Properties predicted by machine learning for known or invented materials (not simulated directly).

formula & space group & functional & bare Drude plasma energy [eV] \\
\hline
tetragonal Ca$_2$Mg$_4$Ge$_3$Nb & #115 & ML-r2SCAN meta-GGA & 3.0 \\